Machine-learning estimates, not calculations

Crystal  Symmetry  System  Functional  Migration barrier [eV]
O$_{2}$Ti  I4$_{1}$/amd  W$_\text{i}$ migration, anatase, 2+ charge state  estimated HSE  1.95
O$_{2}$Zr  P4$_{2}$/nmc  Ar$_\text{i}$ migration, tetragonal, neutral charge state  ML-predicted r²SCAN  1.43
SeZn  F$\bar{4}$3m  V$_\text{Zn}$-mediated Ti$_\text{Zn}$ diffusion, zinc-blende, 2- charge state  ML-predicted HSE  1.56
CSi  F$\bar{4}$3m  P$_\text{i}$ migration, 3C, 1+ charge state  surrogate HSE  1.97